# ML estimates for known or invented materials

[ML-r²SCAN+rVV10] ThMo2Ge2C (P4/mbm): formation enthalpy = -0.4 eV atom⁻¹
[ML-RPBE] (001) Hf3Pd2Si4 surface (C2/m): DFT-RPBE CO adsorption energy = -1.0 eV